Estimates, from a fitted model

# ML-estimated fundamental gap [electron-volts]; ML-estimated formation enthalpy [eV per atom]; ML-estimated high-frequency dielectric constant; ML-estimated Debye temperature Θ_D [K]; ML-estimated fusion temperature [K]
DyGa3CoS7 is 2.07 -1.14 5.9 291 1400
Cs3B4CCl7O2 is 4.38 -1.63 2.58 153 570
TaRh0.75Ir0.25Sn is 1.41 -0.52 16.0 298 1900
O4 Pt2 Si1 is 2.22 -1.50 6.1 382 1600
In0.69Ga0.31P is 1.72 -0.40 9.3 335 1300
Ba0.5Sr0.5O (Fm-3m) is 4.65 -2.95 3.63 340 2300
HgS0.98Se0.02 is 1.43 -0.26 7.8 148 930
YbMg1.9Sr0.1Sb2 (No. 164) is 0.75 -0.84 10.0 240 1400
Fe2CdS4 is 0.87 -0.60 7.8 259 1200
WSe0.28S1.72 is 1.98 -0.86 11.4 258 1600
Ca2 N3 Nb1 is 2.52 -1.35 5.9 447 1900
Dy0.26Yb0.74VO4 is 3.63 -3.15 3.85 420 2000
Cr0.46V0.54O2 is 2.63 -2.37 4.63 544 1700
Br1 K1 Na4 O5 is 4.21 -1.29 2.45 353 940
Cd1 Cl1 I1 is 4.20 -1.00 4.20 142 770
Cu2 Ga2 Se5 is 1.46 -0.55 7.9 246 1200
Na3 P2 Sb1 Si1 Zn1 is 1.37 -0.44 7.9 273 1100
Li1 O2 Pr1 is 4.83 -3.10 4.07 411 1900
In0.14Ga0.86N is 2.80 -0.61 5.2 573 2000
La1 Rh1 S3 is 0.90 -1.49 11.8 330 1600
Bi14 Mg5 O26 is 2.84 -1.59 5.3 267 1300
SrMgSO is 4.21 -2.56 3.86 383 1800
O6 Se2 Si1 is 5.75 -1.57 3.30 392 870
Ag1 Bi1 O6 P2 is 3.19 -1.86 3.61 299 1000